Properties predicted by machine learning (not simulated directly):

With ML-r²SCAN with hybrid band edges, we obtain for a-InNdO3/In2AsP (remark: a learned potential made the glass; this method failed a lab check; 4f levels left out) an electron barrier of 1.06 eV.